Output of a DFT surrogate for materials that may not exist (not first-principles results)

compound & space group & system & functional & remark & result \\
\hline
(10-10) TiC surface & P-6m2 & - & an ML model of the study of adsorption in HSE06+D4 (starting from r²SCAN's structures) & - & H* adsorption energy ΔE_ads (hybrid DFT, HSE06+D4) -1.18 eV \\
SnS2 & Fdd2 & scandium incorporated on the tin sublattice (Sc(Sn)), in the growth that favours it most & ML-r²SCAN+rVV10 with HSE06 band edges & further charges may be stable & formation energy for E_F in the middle of the band gap 1.20 eV \\
KGe3As3 & Pnma & - & ML-r²SCAN+rVV10 & - & lattice contribution to the thermal conductivity at 300 K (directional average, single isotope per element, r2SCAN + BTE) 2.67 W/m·K \\
(100) FeAl3Mn3Si7 surface & P4/mmm & - & ML-RPBE & - & adsorption energy of atomic hydrogen at the GGA-RPBE level -0.35 eV \\